Surrogate-model predictions

Cmcm InBr(010) on F-43m DyNiSb(100); ML-predicted r²SCAN+rVV10; ideal work of separation (W_sep): 1.16 J/m^2
orthorhombic Cu3Sn(001)/cubic TiC(100) stack; ML-predicted r²SCAN+rVV10; ideal work of separation (W_sep): 1.56 J/m^2
hexagonal Ru(0001)/tetragonal Pt2Si(100) stack; ML-predicted r²SCAN+rVV10; ideal work of separation (W_sep): 4.12 J/m^2
cubic RbH(110)/tetragonal CuGaS2(110) stack; ML-predicted r²SCAN+rVV10; ideal work of separation (W_sep): 0.61 J/m^2
cubic Li3Sb(100)/tetragonal ZrO2(100) stack; ML-predicted r²SCAN+rVV10; ideal work of separation (W_sep): 1.37 J/m^2
hexagonal NbGe2(0001)/cubic CuI(111)A stack; ML-predicted r²SCAN+rVV10 (remark: this method failed a lab check: work of separation); ideal work of separation (W_sep): 1.02 J/m^2
TiO2(100) (P4_2/mnm)/cubic InAs(110) stack; ML-predicted r²SCAN+rVV10; ideal work of separation (W_sep): 0.3 J/m^2
cubic LaMg2(100)/hexagonal Dy(0001) stack; ML-predicted r²SCAN+rVV10; ideal work of separation (W_sep): 2.01 J/m^2
cubic Mg3P2(110)/cubic LiAlGe(110) stack; ML-predicted r²SCAN+rVV10; ideal work of separation (W_sep): 1.8 J/m^2
cubic ScNiSb(110)/tetragonal CdZnTe2(001) [zincblende (100)] stack; ML-predicted r²SCAN+rVV10; ideal work of separation (W_sep): 1.05 J/m^2
tetragonal Sn(101)/orthorhombic Nb2C(201) stack; ML-predicted r²SCAN+rVV10; ideal work of separation (W_sep): 2.85 J/m^2
orthorhombic CuSe2(010)/cubic CuAu3(111) stack; ML-predicted r²SCAN+rVV10; ideal work of separation (W_sep): 1.11 J/m^2
tetragonal Mo2N(001)/cubic Ag(100) stack; ML-predicted r²SCAN+rVV10; ideal work of separation (W_sep): 2.41 J/m^2
hexagonal MoC(11-20)/cubic LuPd(100) stack; ML-predicted r²SCAN+rVV10; ideal work of separation (W_sep): 3.6 J/m^2
Pnma SrCaSn(100) on R-3c AlF3(01-12); ML-predicted r²SCAN+rVV10; ideal work of separation (W_sep): 0.67 J/m^2
monoclinic Ir4Si5(001)/hexagonal CdS(11-20) stack; ML-predicted r²SCAN+rVV10 (remark: this method failed a lab check: work of separation); ideal work of separation (W_sep): 1.14 J/m^2
Fm-3m DyH2(111) on Fd-3m HfW2(111); ML-predicted r²SCAN+rVV10; ideal work of separation (W_sep): 2.96 J/m^2
monoclinic TaAs2(10-1)/cubic PdGa(100) stack; ML-predicted r²SCAN+rVV10; ideal work of separation (W_sep): 1.47 J/m^2
cubic Ir3Ge7(110)/hexagonal Y5Si3(10-10) stack; ML-predicted r²SCAN+rVV10; ideal work of separation (W_sep): 3.03 J/m^2
Pb(001) on V2O5(001) (shcherbinaite structure); ML-predicted r²SCAN+rVV10 (remark: this method failed a lab check: a work of adhesion's change between two substrates); separation work: 0.62 J/m^2
cubic Ge(110)/tetragonal CuInS2(110) stack; ML-predicted r²SCAN+rVV10; ideal work of separation (W_sep): 1.68 J/m^2
trigonal TiS2(0001)/monoclinic HgCdO2(11-1) stack; ML-predicted r²SCAN+rVV10; ideal work of separation (W_sep): 0.46 J/m^2
rhombohedral CaSnO3(01-12)/cubic SrTiO3(110) stack; ML-predicted r²SCAN+rVV10; ideal work of separation (W_sep): 1.37 J/m^2
Na(110) on top of La-terminated La2SiO5(010); ML-predicted r²SCAN+rVV10 (remark: this method failed a lab check: a work of adhesion's change between two substrates); separation work: 0.49 J/m^2
cubic Sr3BiN(100)/TiO2(112) (I4_1/amd) stack; ML-predicted r²SCAN+rVV10; ideal work of separation (W_sep): 1.54 J/m^2
tetragonal Ni3P(110)/cubic LaPb3(111) stack; ML-predicted r²SCAN+rVV10; ideal work of separation (W_sep): 1.88 J/m^2
cubic DyH2(111)/tetragonal K2UO4(001) stack; ML-predicted r²SCAN+rVV10 (remark: this method failed a lab check: work of separation); ideal work of separation (W_sep): 0.56 J/m^2
orthorhombic V2MoO8(010)/tetragonal K2PtCl4(100) stack; ML-predicted r²SCAN+rVV10; ideal work of separation (W_sep): 0.32 J/m^2
cubic TbAs(100)/tetragonal MnPt(101) stack; ML-predicted r²SCAN+rVV10; ideal work of separation (W_sep): 2.23 J/m^2
K(110) on TiSi2(001) (C54 structure); ML-predicted r²SCAN+rVV10 (remark: this method has passed no lab check, and failed one on pairs that react); separation work: 0.79 J/m^2
tetragonal MgGeAs2(110)/tetragonal Ga2Te5(101) stack; ML-predicted r²SCAN+rVV10; ideal work of separation (W_sep): 0.89 J/m^2
cubic HfRu(100)/hexagonal Li3As(0001) stack; ML-predicted r²SCAN+rVV10 (remark: this method failed a lab check: work of separation); ideal work of separation (W_sep): 1.97 J/m^2